Formula	Space group	System	Method	Remark	Result
IrGa/Si (110) Schottky contact, with segregated Ba	-	-	ML-r2SCAN	-	interfacial energy -0.17 J/m²
La3GdO6	R-3	O migration by the vacancy mechanism, charge: -2, path: the easiest	ML-r2SCAN on a learned potential's paths	-	migration barrier 0.74 eV
Sn$_{13}$Te$_{87}$ glass	-	-	ML-r2SCAN+rVV10	a learned potential made the glass	Young modulus 21.4 GPa
(ZnO)$_{0.87}$(Al$_2$O$_3$)$_{0.107}$(Ga$_2$O$_3$)$_{0.023}$ glass	-	-	ML-r2SCAN+rVV10	a learned potential made the glass	energy of formation ΔE$_f$ -1.93 eV/atom
HfTi$_2$C$_3$	P$\bar{3}$m1, #164	-	ML-r2SCAN	without LO-TO splitting	top zone-centre optical mode 713 1/cm
CuHg$_2$BS$_4$	Pmn2$_1$, #31	(101) surface plane	ML-r2SCAN	-	specific surface energy 0.25 J/m²
NaErAl6O12	P2/m	-	ML-DD-RSH-CAM	4f levels left out	predicted band-gap energy 7.49 eV
Ni$_{14}$GeAs	P4/mmm, #123	-	ML-r2SCAN	-	predicted band-gap energy 0.00 eV
Cr$_3$Si/4H-SiC (0001) Schottky contact	-	-	ML-r2SCAN with HSE06 band edges	this method failed a lab check	electron barrier height 1.23 eV
Hf3Cu2Si4	C2/m	-	ML-r2SCAN	-	bulk modulus 156 GPa
Al (111)/1L HfSe$_2$ contact	-	-	ML-r2SCAN+rVV10 with HSE06 band edges	this method failed a lab check	electron barrier height 0.21 eV
Rb$_{21}$IrRh$_8$Cl$_{48}$	C2/m, #12	-	ML-r2SCAN+rVV10	-	valence-band hole effective mass 24.8 m₀
Y$_2$GeO$_5$	Pnma, #62	-	ML-r2SCAN	without LO-TO splitting	top zone-centre optical mode 805 1/cm
SrNd$_2$Se$_4$	I$\bar{4}$2d, #122	for T = 300 K	ML-r2SCAN+rVV10	-	isotopically pure κ$_{ph}$ 1.50 W/(m·K)
RbErO$_2$	P6$_3$/mmc, #194	-	ML-r2SCAN	-	bulk modulus 94 GPa
Ca9Be3Fe8Se16Cl8	P21	-	ML-r2SCAN+U and HSE06	-	optical dielectric constant 5.05
BaCu$_2$Se$_2$	Fddd, #70	-	ML-r2SCAN	-	electron effective mass 0.245 m₀
Y$_3$VN$_4$	Pm$\bar{3}$m, #221	Y and V on each other's sites, charge: 0	ML-r2SCAN	-	energy cost of swapping two nearby atoms -0.06 eV
(HfO$_2$)$_{0.85}$(SrO)$_{0.08}$(SiO$_2$)$_{0.07}$ glass	-	-	ML-r2SCAN+rVV10	a learned potential made the glass	energy of formation ΔE$_f$ -3.67 eV/atom
amorphous Al0.7P0.3O1.8 on Ga2AsP	-	-	ML-r2SCAN with hybrid band edges	a learned potential made the glass; this method failed a lab check	ΔE$_c$ (insulator minus the semiconductor) 2.87 eV
ScGaTeSeS	P2, #3	-	ML-r2SCAN	-	bulk modulus 27.1 GPa
PdIn/Ge (111) Schottky contact	-	-	ML-r2SCAN	-	interfacial energy 0.60 J/m²
HfTiAs	P4/nmm, #129	-	ML-r2SCAN	-	E$_{form}$ -1.01 eV/atom
Mg6In12Ga	R-3	(01-12) surface	ML-r2SCAN	-	vacuum work function 3.90 eV